Ag2MnNb2O7 (space group C2/c), (10-1) surface by ML-r2SCAN+rVV10 => ionization potential 5.3 eV
spinel disodium tungstate, (311) facet by ML-DFT-r2SCAN => ionization potential 6.3 eV
CdGa$_{2}$GeAs$_{4}$ (space group No. 121), (102) facet by ML-DFT-r2SCAN => ionization potential 5.2 eV
Tl$_{2}$MgTiTe$_{4}$ (space group No. 18), (001) facet by ML-r2SCAN+rVV10 => ionization potential 5.1 eV